ML estimates for real and hypothetical materials (not first-principles results):

an ML model of a learned potential run on a-As–Te–S (28 at.% As, 25 at.% Te and 47 at.% S) finished: density = 3.84 g/cc
an ML model of a learned potential run on a-Ge–Sb–Te–Se (20 at.% Ge, 14 at.% Sb, 11 at.% Te and 55 at.% Se) finished: density = 4.66 g/cc
an ML model of a learned potential run on a-Ge–Si–As–S (20 at.% Ge, 8 at.% Si, 14 at.% As and 58 at.% S) finished: density = 2.70 g/cc
an ML model of a learned potential run on amorphous Si80Sr11Al9 oxynitride with 14% N finished: density = 2.66 g/cc